Machine-learning estimates, not calculations

We ran estimated r²SCAN+rVV10 on a film of palladium (110) on La2BiO2 (103) and found that its work of separation is 2.2 J/m².